Surrogate-model predictions

Crystal; Method; Remark; Work of separation [J/m^2]
Li(110) on NaTaO3(001) (orthorhombic perovskite structure); surrogate r²SCAN+rVV10; this method failed a lab check: a work of adhesion's change between two substrates; 1.39
trigonal BaMg2Sb2(0001) deposited on monoclinic Y2SiO5(11-1); surrogate r²SCAN+rVV10; -; 1.19
AgMg(110)/AlN(11−20) (wurtzite type) interface; surrogate r²SCAN+rVV10; this method failed its lab check; 1.28
Pm-3m TmAu(100) on I-43d Y2C3(110); surrogate r²SCAN+rVV10; -; 2.64
trigonal TiTe2(0001) deposited on monoclinic Cu2SiS3(010); surrogate r²SCAN+rVV10; this method failed a lab check: work of separation; 0.21
P6/mmm Li3N(10-10) on Fm-3m Mg2Ge(110); surrogate r²SCAN+rVV10; -; 0.89
tetragonal CoPt(001) deposited on orthorhombic FeSe2(101); surrogate r²SCAN+rVV10; this method failed a lab check: work of separation; 2.31
cubic Cr(100) deposited on cubic AgSbF6(100); surrogate r²SCAN+rVV10; this method failed a lab check: work of separation; 3.22
cubic KBr(100) deposited on cubic ScAuSn(110); surrogate r²SCAN+rVV10; -; 0.45
P63/mmc La(0001) on P63/mmc WSe2(0001); surrogate r²SCAN+rVV10; this method failed a lab check: work of separation; 1.1
tetragonal HfSiS(001) deposited on cubic FeNi3(111); surrogate r²SCAN+rVV10; -; 1.96
tetragonal W2B(101) deposited on tetragonal MnAl(001); surrogate r²SCAN+rVV10; -; 5
V(110) on W-ended WC(0001) (tungsten carbide structure); surrogate r²SCAN+rVV10; this method has passed no lab check, and failed one on pairs that react; 6.08
R-3m CdCl2(0001) on Cmcm La3TaO7(110); surrogate r²SCAN+rVV10; -; 0.53
orthorhombic Cu3Sn(001) deposited on hexagonal WC(10-10); surrogate r²SCAN+rVV10; -; 2.43
cubic HfRu(111) deposited on cubic YbIn(111); surrogate r²SCAN+rVV10; -; 3.44
cubic TiN(100) deposited on orthorhombic TiB(001); surrogate r²SCAN+rVV10; -; 4.24
Sn(100)/N-terminated Ta2N(−12−11) (ε-Fe2N type) interface; surrogate r²SCAN+rVV10; this method has passed no lab check, and failed one on pairs that react; 1.84
cubic TiW(110) [bcc (110)] deposited on rhombohedral Bi(01-12); surrogate r²SCAN+rVV10; -; 2.55
Cd(0001)/Mo-terminated MoB2(0001) (rhombohedral MoB2 type) interface; surrogate r²SCAN+rVV10; this method has passed no lab check, and failed one on pairs that react; 2.93
Fd-3m LaPt2(110) on P42/n Zr3Si(110); surrogate r²SCAN+rVV10; -; 3.83
monoclinic Sr2Ru3O10(100) deposited on cubic SrCl2(111); surrogate r²SCAN+rVV10; this method failed a lab check: work of separation; 0.31
Ce(111) on Nb2O5(111) (B-type pentoxide structure); surrogate r²SCAN+rVV10; this method failed a lab check: a work of adhesion's change between two substrates; 2.76
P63/mmc MgMoN2(0001) on Fm-3m Li2Te(110); surrogate r²SCAN+rVV10; -; 0.96
cubic ZnSe(111)A deposited on rhombohedral NaTmS2(0001); surrogate r²SCAN+rVV10; -; 0.59
orthorhombic V6Si5(011) deposited on hexagonal Ti(10-10); surrogate r²SCAN+rVV10; -; 4.44
hexagonal Hf(0001) deposited on rhombohedral CaSnO3(0001); surrogate r²SCAN+rVV10; this method failed a lab check: work of separation; 2.26
Pt(001)/CaF2(110) (fluorite type) interface; surrogate r²SCAN+rVV10; this method failed a lab check: a work of adhesion's change between two substrates; 0.59
I41/amd Sn(110) on Fm-3m Co2MnSn(110); surrogate r²SCAN+rVV10; -; 2.15
Pm-3m PrMg(111) on Fm-3m ZrO2(111); surrogate r²SCAN+rVV10; this method failed a lab check: work of separation; 1.15
Pnma TiSi(110) on F-43m YNiSb(110); surrogate r²SCAN+rVV10; this method failed a lab check: work of separation; 2.13
Mo(110)/LaGaO3(120) (orthorhombic perovskite type) interface; surrogate r²SCAN+rVV10; this method failed a lab check: a work of adhesion's change between two substrates; 1.92